Surrogate-model predictions

| compound | system | method | remark | result |
|---|---|---|---|---|
| In1 P1 | gallium on the indium site neighboring an indium interstitial | ML-estimated HSE06 | shallow levels aren't counted | (+3/+1) CTL below the CBM 0.77 eV |
| As1 Ga1 | copper on the gallium site neighboring hafnium on the gallium site | ML-HSE06 | shallow levels aren't counted | (0/-1) CTL below the CBM 1.12 eV |